Estimates for ideal, clean interfaces

With ML-predicted r2SCAN+rVV10, we obtain for rhombohedral KHoS<sub>2</sub>(0001)/trigonal La<sub>2</sub>O<sub>3</sub>(0001) a work of separation (WoS) of 0.3 J m-2.
With ML-predicted r2SCAN+rVV10, we obtain for tetragonal Mo<sub>2</sub>B(001)/hexagonal Tm(10-10) a work of separation (WoS) of 3.8 J m-2.
With ML-predicted r2SCAN+rVV10, we obtain for Pm-3m TbHg(110) on P-6m2 WC(10-11) a work of separation (WoS) of 3.2 J m-2.
With ML-predicted r2SCAN+rVV10, we obtain for I-42d ZnSiAs2(110) on F-43m ErNiSb(110) a work of separation (WoS) of 1.5 J m-2.
Calculations on tetragonal Zr<sub>3</sub>Te(110)/cubic SiGe(110) with ML-predicted r2SCAN+rVV10 (remark: this method failed a lab check: work of separation) yield a work of separation (WoS) of 4 J m-2.
Calculations on tetragonal Sr<sub>3</sub>SiO<sub>5</sub>(100)/orthorhombic AlInN<sub>2</sub>(110) [wurtzite (10-10)] with ML-predicted r2SCAN+rVV10 yield a work of separation (WoS) of 1.6 J m-2.
Calculations on cubic Cu(100)/orthorhombic LaAsTe(001) with ML-predicted r2SCAN+rVV10 (remark: this method failed a lab check: work of separation) yield a work of separation (WoS) of 1.5 J m-2.
Calculations on P6/mmm YCo5(11-21) on P63/mmc Tb(0001) with ML-predicted r2SCAN+rVV10 yield a work of separation (WoS) of 3.7 J m-2.